Estimates, from a fitted model

Columns: ML-estimated bulk modulus [GPa]; ML-estimated melting point [K]
Ir-Re compound Ir0.46Re0.54: 372 2968
Se0.9S0.1O2: 31.3 576
Ca-Zn-Bi compound CaZn2Bi2: 47.2 1040
lead manganese oxide PbMn2O3: 92 1523
SrMnSi2O6: 93 1517
ZrW3C4: 345 3114
Be3Fe1.97Cr0.03Si6O18: 142 1683
K2Ce(AsO4)2: 46.3 1207
potassium strontium hydride K3SrH5: 18.5 904
Ti3AuC2: 189 2232
NiIF: 28.5 1105
Pr2MgCrO6: 151 2122
CeCrSb3: 77 1336
Zr5O6: 193 2386
zinc gadolinium sulfide ZnGd2S4: 68 1718
Li-Co compound LiCo: 62 929
Cs0.92Er0.08: 2.44 343
La-Al-Mo compound LaAl2Mo2: 108 1687
Ir0.88Ru0.12: 337 2530
BAs0.02N0.98: 262 1867
gold palladium telluride Au0.19Pd0.81Te2: 63 983
TeSnO3: 49.7 1142
vanadium tungsten silicide V0.8W0.2Si: 190 1963
Ba3MoNb0.8Ta0.2O8.5 (R-3m): 73 1728
terbium zirconium oxide Tb2Zr2O7 (Fd-3m): 169 2512
thallium oxide TlO (P-62m): 62 979
CeRu4Sn12: 98 1357
Ti3Al1.1B0.108C1.692: 157 2298
LaCo4Sb9Ge3: 99 1176
Er3Ni2As7O20: 69 1308
aluminum copper germanide Al3Cu2Ge3: 89 815
Ga2.01SiH1.3Se4.43F0.7: 24.9 800